Surrogate-model predictions

With ML-HSE06, we obtain for Na at a site normally held by Zr directly beside a single B atom replacing Zr in monoclinic ZrO2 a neutral complex dissociation energy of 2.29 eV.
With ML-predicted HSE06, we obtain for the Mg_Ga substitutional defect directly beside an extra Mn atom between lattice sites in β-Ga2O3 (remark: shallow levels aren't counted) a transition level above valence band (+1/0) of 3.13 eV.
Calculations on the C_La-Y_La pair in A-type La2O3 with ML-estimated HSE06 (remark: shallow levels aren't counted) yield a ε(+1/-3) above the valence band maximum of 4.05 eV.
Calculations on a cobalt atom at an interstitial site beside niobium replacing a hafnium atom in m-HfO2 with estimated HSE06 (remark: shallow levels aren't counted) yield a 0/-1 level, VBM-referenced of 4.54 eV.